Estimates for ideal, clean interfaces

rhombohedral Ca$_2$AsI(10$\bar{1}$4) on a cubic BaS(100) substrate was studied in surrogate r2SCAN+rVV10, where its work of separation W$_{sep}$ equals 0.91 J/m².

Fm-3m YP(100) on Pmc21 ScAlN2(110) [wurtzite (10-10)] was studied in surrogate r2SCAN+rVV10 (remark: this method failed a lab check: work of separation), where its work of separation W$_{sep}$ equals 1.18 J/m².

delafossite PtCoO$_2$(0001) on a cubic Ge(110) substrate was studied in surrogate r2SCAN+rVV10 (remark: this method failed a lab check: work of separation), where its work of separation W$_{sep}$ equals 4.66 J/m².

Within surrogate r2SCAN+rVV10, hexagonal MnSb(10$\bar{1}$0) on a kesterite-type Cu$_2$ZnGeTe$_4$(001) substrate (remark: this method failed a lab check: work of separation) is found to have a work of separation W$_{sep}$ of 0.9 J/m².

Within surrogate r2SCAN+rVV10, tetragonal Sr$_3$Ti$_2$O$_7$(001) on a cubic Si(110) substrate is found to have a work of separation W$_{sep}$ of 1.26 J/m².

Within surrogate r2SCAN+rVV10, a Pd(111) coating on B-terminated TaB$_2$(0001) (remark: this method has passed no lab check, and failed one on pairs that react) is found to have a work of separation W$_{sep}$ of 3.92 J/m².

Within surrogate r2SCAN+rVV10, trigonal Zr$_5$Te$_6$(11$\bar{2}$0) on a cubic Rb$_2$SnCl$_6$(110) substrate (remark: this method failed a lab check: work of separation) is found to have a work of separation W$_{sep}$ of 1.29 J/m².

hexagonal Sr(0001) on a trigonal Ta$_2$C(0001) substrate was studied in surrogate r2SCAN+rVV10, where its work of separation W$_{sep}$ equals 2.08 J/m².

Within surrogate r2SCAN+rVV10, body-centered cubic K(111) on a tetragonal WSi$_2$(110) substrate is found to have a work of separation W$_{sep}$ of 1.25 J/m².

P212121 BaGeO3(001) on Pnma SrZnO2(001) was studied in surrogate r2SCAN+rVV10, where its work of separation W$_{sep}$ equals 1.4 J/m².

Within surrogate r2SCAN+rVV10, hexagonal Cr$_2$AlC(0001) on a rhombohedral CaCO$_3$(0001) substrate (remark: this method failed a lab check: work of separation) is found to have a work of separation W$_{sep}$ of 1.32 J/m².

Within surrogate r2SCAN+rVV10, rhombohedral PtTe(0001) on an orthorhombic CuTe(001) substrate is found to have a work of separation W$_{sep}$ of 0.35 J/m².